Output of a DFT surrogate for known or invented materials (not first-principles results):

| Crystal | Symmetry | Theory | Remark | Result |
|---|---|---|---|---|
| K₂Pa(SO₄)₂ | P3̄ | ML-r2SCAN shifted to the HSE06 gap | - | photon energy at which the direct absorption coefficient reaches 10 μm⁻¹ 6.86 eV |
| KLi₃GeO₄ | I4₁/a | ML-DFT (r2SCAN) | - | splitting of the top two valence bands 0.001 eV |
| TaNb₂Zr | F4̄3m | ML-DFT (r2SCAN) | - | volume-normalised absorption cross-section of a small spherical particle in water over 400–700 nm 15.9 μm²/μm³ |
| La₃Co₂Al₃ | C2/m | ML-DFT (r2SCAN) | - | unscreened Drude plasma frequency ħω_p 2.60 eV |
| RaCaK₂P₂ | C2/m | ML-r2SCAN+rVV10 and r2SCAN | - | average LO phonon energy 23.7 meV |
| Cs₂PbBi₂O₆ | I4̄ | ML-r2SCAN shifted to the HSE06 gap | - | index of refraction at 589 nm 2.14 |
| amorphous Si₀.₆₂₄C₀.₂₃₅N₀.₁₄₁:H (15 at.% H, ρ = 2.638 g/cm³) | - | ML-r2SCAN+rVV10 | a learned potential made the glass; the potential biases the coordination | average atomic coordination 3.8 |
| LaSc3N4 | P2/c | ML-DFT (r2SCAN) | - | C44 110.1 GPa |
| PtTiO₄ | I4₁md | ML-DFT (r2SCAN) | - | optical index n 2.92 |
| WAgSb | P3₂12 | ML-DFT (r2SCAN) | - | reflectance at the dip minimum 46.4 % |
| Nb₃Cu₂Al₃ | Cmcm | ML-DFT (r2SCAN) | - | N(E_F) 0.485 per eV per atom |
| BaAlSn | P6/mmm | ML-DFT (r2SCAN) | - | ε_2^inter(0.75 eV) 6.1 |